Machine-learning estimates, not calculations

Q: What does surrogate r2SCAN+rVV10 give for orthorhombic BaCeO3(001)/β-Mg2Si(110)?
A: The interface separation energy is 1.75 J/m².

Q: What does surrogate r2SCAN+rVV10 give for Pb(001) on Si-ended W5Si3(110) (W5Si3 structure) (remark: this method has passed no lab check, and failed one on pairs that react)?
A: The work of interfacial separation per unit area is 1.09 J/m².